# A fitted model's guesses for real and hypothetical materials (not calculations)

| Crystal | Space group | Functional | Result |
|---|---|---|---|
| YZr | Pnma, orthorhombic | ML-DFT-r2SCAN | sunlight absorbed by an opaque piece 41.5 % |
| RuPd3Zn4 | P4/mmm, tetragonal | ML-DFT-r2SCAN | absorption of a small sphere in water (700 to 1350 nm) 5.38 μm²/μm³ |
| PbS2 | I4/mcm | ML-r²SCAN+rVV10 | permittivity at 633 nm (ε2) 4.4 |
| Mn3Au | Fm-3m, cubic | ML-DFT-r2SCAN | vibrational free energy (200 K) -0.2 meV/atom |
| Sn6H7ClCoN2O3 | P2_1/c, monoclinic | ML-r²SCAN+rVV10 | distance to the next valence band of its spin 0.013 eV |
| LaY2Cu4Ga2 | C2/m, monoclinic | ML-DFT-r2SCAN | reflectance (633 nm) 63.4 % |
| Ba6PdP | P-31m, trigonal | ML-r²SCAN+rVV10 | highest plasma frequency 1.62 eV |
| Sr2GdBAs2F20 | Pnma, orthorhombic | ML-DFT-r2SCAN | volume 14.1 Å³/atom |